Estimates from a network trained on simulations for possibly hypothetical materials (not simulated directly).

TlZnScS3 (011) (Cmcm) by ML-r2SCAN+rVV10 => ionization potential 5.69 eV
La3CrUO6S3 (P63/m), Cr_U–U_Cr double antisite, charge: 0 by ML-r²SCAN => energy to exchange two nearby atoms 3.59 eV
P213 CoSi(110) on F-43m BAs(110) by ML-r2SCAN+rVV10 with HSE06 band edges (remark: this method failed a lab check) => electron barrier 1.35 eV
Na4Mn7Tl2V2Se18 (I-4m2) by ML-r²SCAN => estimated band gap 0.00 eV